Properties predicted by machine learning for real and hypothetical materials.

When BaSn2O5 (C2/m, #12) is calculated with ML-r2SCAN, the distance to the next valence band is 0.206 eV.
We ran ML-r2SCAN on Fr2TlThF6 (Fm-3m, #225) and found that its distance to the next valence band is 2.213 eV.
We ran ML-r²SCAN+rVV10 on Tl3GaBr3Cl2 (P-1, #2) and found that its distance to the next valence band is 0.325 eV.
We ran ML-r2SCAN on CsCa(N3)3 (C2/c, #15) and found that its distance to the next valence band is 0.006 eV.